Approximate values from a learned model (not first-principles results):

When Ta12.5Zr11.6Ti7.2O68.8 glass is calculated with ML-r²SCAN+rVV10 (remark: a learned potential made the glass), the formation energy E_f is -3.31 eV per atom.

When Al21.9Hf7.2Ta6.8O64.2 glass is calculated with ML-r²SCAN+rVV10 (remark: a learned potential made the glass), the formation energy E_f is -3.28 eV per atom.

When tantalum-antimony-sulfur glass (39 at.% Ta, 13 at.% Sb and 48 at.% S) is calculated with ML-r²SCAN+rVV10 (remark: a learned potential made the glass), the formation energy E_f is -0.70 eV per atom.

When W17.4La10.8Pb1.8O70.1 glass is calculated with ML-r²SCAN+rVV10 (remark: a learned potential made the glass), the formation energy E_f is -2.75 eV per atom.

We ran ML-r²SCAN+rVV10 on Sn16.7Zr16.7O66.7 glass (remark: a learned potential made the glass) and found that its formation energy E_f is -2.69 eV per atom.

When melt-quenched amorphous TiO$_{2}$–ZrO$_{2}$–La$_{2}$O$_{3}$ (78.8 mol% TiO$_{2}$, 17.6 mol% ZrO$_{2}$, 3.6 mol% La$_{2}$O$_{3}$) is calculated with ML-r²SCAN+rVV10 (remark: a learned potential made the glass), the formation energy E_f is -3.42 eV per atom.

When germanium-selenium-sulfur glass (17 at.% Ge, 56 at.% Se and 27 at.% S) is calculated with ML-r²SCAN+rVV10 (remark: a learned potential made the glass), the formation energy E_f is -0.07 eV per atom.

We ran ML-r²SCAN+rVV10 on Hf28.3Zr5.7Sc1.8O50.7N13.5 glass (remark: a learned potential made the glass) and found that its formation energy E_f is -3.28 eV per atom.

When Zn30.4Ga8.8In6.9O53.9 glass is calculated with ML-r²SCAN+rVV10 (remark: a learned potential made the glass), the formation energy E_f is -1.67 eV per atom.

When amorphous Sb25Ge14S52Se9 is calculated with ML-r²SCAN+rVV10 (remark: a learned potential made the glass), the formation energy E_f is -0.22 eV per atom.

When germanium-antimony-tellurium-selenium glass (27 at.% Ge, 7 at.% Sb, 47 at.% Te and 19 at.% Se) is calculated with ML-r²SCAN+rVV10 (remark: a learned potential made the glass), the formation energy E_f is -0.02 eV per atom.

We ran ML-r²SCAN+rVV10 on Nb16Ta7.4Al7.4O69.3 glass (remark: a learned potential made the glass) and found that its formation energy E_f is -2.96 eV per atom.

When Si22.6K9.9Ba8.6O58.8 glass is calculated with ML-r²SCAN+rVV10 (remark: a learned potential made the glass), the formation energy E_f is -2.97 eV per atom.

When tantalum-phosphorus glass (95 at.% Ta and 5 at.% P) is calculated with ML-r²SCAN+rVV10 (remark: a learned potential made the glass), the formation energy E_f is 0.08 eV per atom.

We ran ML-r²SCAN+rVV10 on amorphous Mo38Bi31Ge23Sn8 oxide (remark: a learned potential made the glass) and found that its formation energy E_f is -1.92 eV per atom.

We ran ML-DFT-r2SCAN on calcium-palladium-zirconium-silicon glass (55 at.% Ca, 20 at.% Pd, 15 at.% Zr and 10 at.% Si) (remark: a learned potential made the glass) and found that its formation energy E_f is -0.23 eV per atom.

We ran ML-r²SCAN+rVV10 on Si19.1Li18.3Al6.1O56.5 glass (remark: a learned potential made the glass) and found that its formation energy E_f is -2.87 eV per atom.

We ran ML-r²SCAN+rVV10 on amorphous Si50H27N23 at 1.639 g/cm³ (remark: a learned potential made the glass) and found that its formation energy E_f is -0.24 eV per atom.

We ran ML-DFT-r2SCAN on molybdenum-titanium-nitrogen glass (41 at.% Mo, 15 at.% Ti and 44 at.% N) (remark: a learned potential made the glass) and found that its formation energy E_f is -0.61 eV per atom.

When Al27.3Pb19O41.4N12.4 glass is calculated with ML-r²SCAN+rVV10 (remark: a learned potential made the glass), the formation energy E_f is -2.16 eV per atom.

When Al33.9Zr4In2O56.5N3.6 glass is calculated with ML-r²SCAN+rVV10 (remark: a learned potential made the glass), the formation energy E_f is -3.07 eV per atom.

When iron-boron glass (53 at.% Fe and 47 at.% B, 2.316 g/cc) is calculated with ML-r²SCAN+rVV10 (remark: a learned potential made the glass), the formation energy E_f is 0.15 eV per atom.

When Hf14.3La12Mg8.1Al4.3O61.2 glass is calculated with ML-r²SCAN+rVV10 (remark: a learned potential made the glass), the formation energy E_f is -3.56 eV per atom.

We ran ML-r²SCAN+rVV10 on antimony-selenium-sulfur glass (19 at.% Sb, 52 at.% Se and 29 at.% S) (remark: a learned potential made the glass) and found that its formation energy E_f is -0.01 eV per atom.

When Si20.7La13.4Zn6.5O42.2N17.2 glass is calculated with ML-r²SCAN+rVV10 (remark: a learned potential made the glass), the formation energy E_f is -2.57 eV per atom.

We ran ML-r²SCAN+rVV10 on amorphous In75Zn20Ti5 oxide (remark: a learned potential made the glass) and found that its formation energy E_f is -1.83 eV per atom.

We ran ML-r²SCAN+rVV10 on amorphous In54Sn32Hf14 oxide (remark: a learned potential made the glass) and found that its formation energy E_f is -2.07 eV per atom.

We ran ML-r²SCAN+rVV10 on indium-germanium-selenium glass (37 at.% In, 37 at.% Ge and 26 at.% Se) (remark: a learned potential made the glass) and found that its formation energy E_f is -0.17 eV per atom.

We ran ML-r²SCAN+rVV10 on germanium-tellurium-selenium glass (7 at.% Ge, 39 at.% Te and 54 at.% Se) (remark: a learned potential made the glass) and found that its formation energy E_f is 0.05 eV per atom.

When amorphous Bi47Al31Zr22 oxide is calculated with ML-r²SCAN+rVV10 (remark: a learned potential made the glass), the formation energy E_f is -2.45 eV per atom.

We ran ML-DFT-r2SCAN on amorphous Fe57Si32B11 (remark: a learned potential made the glass) and found that its formation energy E_f is -0.05 eV per atom.

When amorphous Sn54In25Al21 oxide is calculated with ML-r²SCAN+rVV10 (remark: a learned potential made the glass), the formation energy E_f is -2.03 eV per atom.